Surrogate-model predictions for known or invented materials

We ran ML-r2SCAN on Ba2Mg6TaPt6 [P2] and found that its smallest principal plasma frequency is 1.88 eV.
We ran ML-r2SCAN and HSE06 on RbCr₅S₈ [C2/m, no. 12] and found that its intensity of the strongest IR band is 920 km/mol.